Calculated results with some random noise added

low quartz (silicon(IV) oxide), Sn–Cu defect pair (Sn_Si–Cu_i) by approximate HSE06 -> binding energy (energy released on pairing) for (Sn_Si–Cu_i)•• from Sn_Si× + Cu_i•• 0.33 eV
A-type lanthanum sesquioxide, Al–N defect pair (Al_La–N_O) by approximate HSE06 (remark: Al_La–N_O(+5) may not be converged) -> (4+/5+) transition level above the valence band 1.6 eV